Estimates, from a fitted model

For each compound: ML-estimated band-gap energy [eV]; ML-estimated Debye temperature [K]; ML-estimated average atomic volume [Å³]; ML-estimated bulk modulus [GPa]
Cs2Ca3Br8, 6.29 141 38.2 14.7
Na₂Cd₂S₃, 2.68 244 23.3 35.9
K₂RbSe₂O, 1.83 181 31.0 18.4
Cs2CoSi2, 0.93 168 32.0 21.0
In₃W(FO₂)₃, 3.67 363 12.31 122
hexagonal Sc₀.₄₄Al₀.₅₆N (P6₃mc), 4.21 749 11.26 166
Yb₀.₀₃Y₂.₉₇Sc₂In₃O₁₂, 4.29 488 13.25 163
monoclinic Ga₀.₈₅Fe₁.₁₅O₃ (C2/m), 2.11 572 10.63 187
GeP₀.₀₈As₀.₉₂, 0.90 263 22.7 40.0
Li₃Co₂IrO₆, 0.52 429 9.19 120
Cu₀.₇₁₃₆Ni₀.₁₇₈₄Ga₅.₅₀₃Se₇.₆₀₅, 1.82 245 23.7 46.0
Zn₂.₂₇Cd₀.₇₃P₂, 1.13 292 19.05 70
RbLu₇S₁₁, 2.21 242 24.8 62
PI₄ClO₈, 2.54 200 18.66 26.2
As₆S₇, 2.48 169 25.2 10.1
LaCl2.7Fe0.3, 2.93 219 26.0 37.5
Sm₂Zn₃HgS₇, 2.47 263 21.7 64
YB(PO₄)₂, 8.44 573 11.58 101
Rb₀.₃Cs₀.₇SbTe₂, 0.58 129 40.2 18.0
Mg₀.₉₆H₂Os₀.₀₄, 3.92 642 9.59 52
CsGdMgTe₃, 2.47 147 37.4 19.8
Ga₀.₂₄Sb₁.₇₆Se₀.₃, 0.53 198 29.4 38.6
K₁.₂Rb₀.₈Gd₂Sb₂Se₉, 1.35 173 29.1 27.7
HgCo₆.₆₅Mg₀.₃₅O₁₂, 1.06 457 9.70 197